ML-r2SCAN with hybrid band edges predicts that Ta$_{0.7}$Si$_{0.3}$O$_{1.43}$N$_{0.61}$/InP (remark: a learned potential made the glass; this method failed a lab check) has an electron barrier of 1.7 eV.
ML-DFT-r2SCAN gives an amorphous SiO$_{2}$/HfO$_{2}$ gate stack with 75% Pa–25% Ge oxide dipole layer (remark: a learned potential made the glass; this method failed a lab check; the HfO2 is largely crystalline) a threshold shift of -0.21 V.
ML-r2SCAN+U predicts that the (010) surface of Ba3Fe2CrSe7F (space group Imma) has a surface energy of 0.4 J/m2.
ML-r2SCAN+U predicts that Ba12 Cr3 Fe1 O36 Ta8 (space group #4) has a mean electron effective mass of 2.4 m_e.
ML-DFT-PBEsol gives F1 Ga4 Mo10 N7 Sc2 (space group #166) a bulk modulus of 235 GPa.
ML-r2SCAN+rVV10 with HSE06 band edges predicts that tetragonal GeO$_{2}$ (100)/cubic PbSe (110), lattice match 2 has a valence offset (film less substrate) of -3.7 eV.
ML-r2SCAN+rVV10 predicts that Pm-3m TmMg(100) on Fm-3m Rh(110), fit 2 (remark: this method failed a lab check) has a work of separation of 5.0 J/m².
ML-DFT-r2SCAN gives Nb4 Pt8 Ta6 V3 (space group #2) a shear modulus of 100 GPa.